Rough figures, taken from calculations and perturbed at random

Compound	Space group	Case	Functional	Remark	Result
wurtzite AlN	-	complex of a Mg atom occupying an Al site and Zn replacing an Al atom	approximate HSE06	-	depth of the 0/-1 level below the CBM 4.87 eV
Si3N4	P63/m	vanadium migration by the interstitial mechanism, β-phase, charge +2, unpaired electrons: 3	approximate r2SCAN	-	migration energy along [0 0 1] 0.83 eV
zinc-blende GaSb	F-43m	Ga vacancy	approximate HSE06	-	transition level above valence band (-1/-2) 0.05 eV
4H-SiC	-	nearest-neighbor pair of an extra, interstitial C atom and Sc at a Si site	approximate HSE06	Sc_Si–C_i(+3) can rearrange into a lower defect; Sc_Si–C_i(+3) may not be converged	charge-conserving binding energy for Sc_Si(0) + C_i(+2) + h⁺ → Sc_Si–C_i(+3) 0.97 eV
monoclinic HfO2	-	Ca on the Hf site next to a Sr atom occupying a Hf site	approximate HSE06	the host may rearrange around Ca_Hf–Sr_Hf(-2)	location of ε(-2/-4) above the valence band edge 2.75 eV
α-quartz SiO2	-	S replacing an O atom beside Al at a Si site	approximate HSE06	-	binding energy (positive if they attract) (Al_Si(0) + S_O(+1) → Al_Si–S_O(+1)) 2.28 eV
β-Ga2O3	-	+4 state of the C interstitial	approximate HSE06	-	energy barrier for diffusion (excluding formation) (along [0 1 0]) 1.64 eV
zinc-blende boron nitride	-	migration of the vanadium interstitial, q = +2, unpaired electrons: 3	approximate HSE06	If the spin changes on the way, to 1 unpaired electrons, the barrier in r2SCAN could be as low as 1.42 eV; If the spin changes on the way, to 1 unpaired electrons, the barrier in HSE06 could be as low as 1.44 eV	barrier to long-range migration in three dimensions 2.43 eV
c-In2O3	-	Mo_In-Sn_In complex	approximate HSE06	-	pair binding energy at total charge +4 -0.96 eV
sapphire (Al2O3)	-	Ga on Al's site next to interstitial O	approximate HSE06	-	energy released by the reaction Ga_Al(0) + O_i(0) → Ga_Al–O_i(0) -0.17 eV
hexagonal GaN	-	Cd substituting for Ga with an interstitial F atom as its nearest neighbour	approximate HSE06	Cd_Ga–F_i(+1) can rearrange into a lower defect; Cd_Ga–F_i can rearrange into a lower defect	location of ε(+1/0) above the valence band edge -0.22 eV
HfZrO4	Pc	Sr occupying one Hf site paired with a single H interstitial at nearest-neighbour distance, an ordered alloy	approximate HSE06	-	binding energy at E_F = mid-gap 0.6 eV
GeO2	-	Cr(i)^+3, rutile, unpaired electrons: 3	approximate r2SCAN	-	diffusion barrier (along [1 0 0]) 1.74 eV
diamond cubic Si	Fd-3m	complex of aluminum in place of one silicon atom and substitutional carbon on the silicon sublattice	approximate HSE06	-	binding energy when E_F lies at mid-gap 0.95 eV
2H-WSe2	P63/mmc	N on Se's site next to Nb on W's site	approximate HSE06	-	neutral complex dissociation energy 1.01 eV
rhombohedral LaAlO3	R-3c	Si on Al's site next to a vacancy of La	approximate HSE06	the host may rearrange around Si_Al–v_La(+1)	association energy for Si_Al(+1) + v_La(0) → Si_Al–v_La(+1) -0.17 eV
hexagonal La2O3	P-3m1	Sr occupying one La site and Hf occupying one La site side by side	approximate HSE06	a level of Hf_La(0) may be missing	binding energy with pair and constituents neutral 4.71 eV
sphalerite (ZnS)	-	Al on Zn's site next to a vacancy of S	approximate HSE06	-	energy released by the reaction Al_Zn(+1) + v_S(-2) → Al_Zn–v_S(-1) 0.99 eV
zinc-blende InP	-	nearest-neighbor pair of a Mg atom occupying an In site and a Mg_In substitution	approximate HSE06	-	fixed-charge binding energy (q = -2) -0.35 eV
WS2	P63/mmc	Mg migration by the interstitial mechanism, bulk 2H, charge +2	approximate r2SCAN	-	energy barrier for diffusion (excluding formation) (within the (0 0 1) plane) 1.06 eV
cuprite Cu2O	-	Zn_Cu-H_i pair	approximate HSE06	-	energy lowering upon pairing, Zn_Cu(+1) + H_i(+1) → Zn_Cu–H_i(+2) -0.4 eV
TaC	Fm-3m	vacancy-mediated In diffusion, rock-salt, on Ta's site, paired with a vacancy of Ta	approximate r2SCAN	-	migration barrier (in all three dimensions) 5.72 eV
zinc-blende CdTe	-	In-on-Cd substitution with Ga at a site normally held by Cd as its nearest neighbour	approximate HSE06	-	pair binding energy (Ga_Cd(+1) + In_Cd(+1) → Ga_Cd–In_Cd(+2)) -0.15 eV
diamond-cubic Ge	Fd-3m	interstitial Li atom adjacent to a single Ge vacancy	approximate HSE06	the atom fills the vacancy	energy released by the reaction v_Ge(-1) + Li_i(+1) → v_Ge–Li_i(0) 0.44 eV
diamond	-	Ru interstitial with charge 0, unpaired electrons: 2	approximate r2SCAN	If the spin changes on the way, to 0 unpaired electrons, the barrier in r2SCAN could be as low as 4.01 eV; If the spin changes on the way, to 0 unpaired electrons, the barrier in HSE06 could be as low as 3.85 eV	migration energy (in all three dimensions) 3.97 eV
zinc-blende GaP	F-43m	substitutional Mg on the Ga site next to O at a site normally held by P	approximate HSE06	-	complex binding energy, Mg_Ga(-1) + O_P(-1) → Mg_Ga–O_P(-2) 1 eV
TiO2	P42/mnm	migration of interstitial Si, rutile, charge +4	approximate r2SCAN	-	rate-limiting migration barrier (along [0 0 1]) 0.78 eV
HfSiO4	I41/amd	B_Si-V_O complex	approximate HSE06	-	complex binding energy for total charge 0 1.95 eV
ZnTe	F-43m	Si in interstitial configuration, q = 0, zinc-blende	approximate HSE06	-	migration barrier (in all three dimensions) 0.7 eV
sinoite (Si2N2O)	-	B in place of one Si atom beside an Al atom occupying a Si site	approximate HSE06	-	binding energy (positive if they attract) (between neutral defects) 1.08 eV
crystalline InGaZnO4, with Ga and Zn ordered in rows	-	nearest-neighbour configuration of one Al atom in place of a host Ga atom and a single In vacancy	approximate HSE06	Al_Ga–v_In can rearrange into a lower defect	equilibrium binding energy at mid-gap -0.14 eV
rutile SnO2	-	one Zn atom in place of a host Sn atom directly beside a single Ga atom replacing Sn	approximate HSE06	the host may rearrange around Ga_Sn–Zn_Sn(-1)	ε(-1/-2) above the valence band maximum 1.62 eV